Estimated by a model fitted to DFT

formula  theory  work of separation [J/m2]
MnIr(110) on a silver(110) substrate  ML-predicted r²SCAN+rVV10  2.9
CaSnF₆(112̄0) on a tungsten diselenide (0001) substrate  ML-predicted r²SCAN+rVV10  0.17